Neural-network predictions (not calculations)

Hg2Ni3Al9 in C2/c / ML-r2SCAN / intraband plasma frequency: 3.71 eV
Mg3Al7P2 in Cmmm / ML-r2SCAN / intraband plasma frequency: 5.37 eV
Sr₉Mg₂Zn₈Cu₈Au in P6̄m2, hexagonal / ML-r2SCAN / intraband plasma frequency: 3.84 eV
Y6Cu2IrRh7 in P3 / ML-r2SCAN / intraband plasma frequency: 2.59 eV
Mg₂HfIn₃ in Cmmm, orthorhombic / ML-r²SCAN+rVV10, from the Fermi surface / ⟨ω_p⟩: 4.68 eV
WNi2Cu in P4/mmm / ML-r2SCAN / intraband plasma frequency: 5.67 eV
Nb₂Rh₃PdSn₄ in P4̄m2, tetragonal / ML-r2SCAN / intraband plasma frequency: 2.91 eV
Ti₂Ta₂AlC₃ in P4̄2m, tetragonal / ML-r2SCAN / intraband plasma frequency: 3.37 eV